Estimates, from a fitted model

ML-estimated index n
BBrH4Na2O4 | 1.5
AuC2CsN2 [R-3] | 1.7
Ca2H4NiO10P2 | 1.6
AgSe2 [Pa-3] | 3.2
B2Fe3O6 [Pnnm] | 1.9
Cd0.07Mn0.93Te | 3.3
MgN5O2P3Sr [P21/c] | 1.9
Be2ClF3 | 1.4